Surrogate-model predictions

| crystal | system | theory | remark | result |
|---|---|---|---|---|
| GaN | niobium replacing gallium neighboring carbon replacing gallium | estimated HSE06 | shallow levels aren't counted | transition level above valence band (+1/0) 3 eV |
| low quartz (SiO2) | copper at an interstitial site neighboring beryllium at an interstitial site | ML-estimated HSE06 | shallow levels aren't counted | transition level below conduction band (+3/+1) 4.7 eV |